Estimates, from a fitted model

Columns: ML-estimated C_11 [GPa]; ML-estimated atomic volume Ω [Å³ per atom]; ML-estimated T_m [kelvins]
Ba3Y2F12: 110, 15.36, 1300
Tl3SbSe3: 30.5, 29.5, 620
VNi: 308, 12.13, 1600
TlO: 81, 17.60, 970
HoCu2B2C: 273, 11.39, 1700
Sr3CaNb2O9: 218, 13.88, 2300
Bi2O5: 178, 13.34, 1200
KNiBr3: 35.3, 27.5, 910
Tb7ScS3O9: 219, 15.83, 2300
FeSi2Mo2: 374, 13.30, 2000
Cd2C: 175, 16.28, 960
Ta0.97W0.03: 274, 18.02, 3200
Hf0.85Zr0.15Br2.87: 33.3, 30.8, 930
MnGe2: 170, 15.04, 1000
Pd3Rh: 254, 14.47, 1700
Hf0.23Ti0.77 (P6_3/mmc): 159, 18.70, 1800